Properties predicted by machine learning for real and hypothetical materials (not first-principles results).

Compound, Symmetry, Method, Result
MnO(IO3), Pca2_1, ML-DFT (r2SCAN), electronic part of the relative permittivity at the r²SCAN level 6.05
BaPdO3, R-3, ML-DFT (r2SCAN), ion-clamped dielectric constant 6.21